Estimated by a model fitted to DFT

Calculations on orthorhombic Ag3PS4(010) deposited on rhombohedral Bi2Se3(0001) with ML-estimated r²SCAN+rVV10 yield a work of separation of 0.3 J/m².
With ML-estimated r²SCAN+rVV10, we obtain for monoclinic SrBi2O4(100) deposited on tetragonal Ba2SnO4(001) a work of separation of 0.3 J/m².
Calculations on α-V2C(110) deposited on orthorhombic SnS(100) with ML-estimated r²SCAN+rVV10 (remark: this method failed a lab check: work of separation) yield a work of separation of 2.8 J/m².
Calculations on R-3m SrSn2As2(0001) on I4/mcm RbN3(100) with ML-estimated r²SCAN+rVV10 (remark: this method failed a lab check: work of separation) yield a work of separation of 0.3 J/m².
Calculations on α-V3S(110) deposited on cubic TaN(100) with ML-estimated r²SCAN+rVV10 yield a work of separation of 3.7 J/m².
Calculations on hexagonal Cd(0001) deposited on hexagonal AuSn(10-10) with ML-estimated r²SCAN+rVV10 yield a work of separation of 1 J/m².
Calculations on Pd(111) on TaN(10−10) (tungsten carbide structure) with ML-estimated r²SCAN+rVV10 (remark: this method has passed no lab check, and failed one on pairs that react) yield a work of separation of 2.4 J/m².
With ML-estimated r²SCAN+rVV10, we obtain for cubic NbO(100) deposited on cubic BP(110) (remark: this method failed a lab check: work of separation) a work of separation of 2.9 J/m².
With ML-estimated r²SCAN+rVV10, we obtain for I-42m V3S(101) on Cmce Ga(100) a work of separation of 2.4 J/m².
Calculations on Fd-3m LiGa(100) on P4/nmm SrHCl(001) with ML-estimated r²SCAN+rVV10 (remark: this method failed a lab check: work of separation) yield a work of separation of 0.3 J/m².